Estimated by a model fitted to DFT

Within ML-estimated HSE06, a nearest-neighbor Sb_{C}–F_{i} pair in 4H-SiC (remark: shallow levels aren't counted) is found to have a transition level ε(+1/0) measured down from the CBM of 2.51 eV.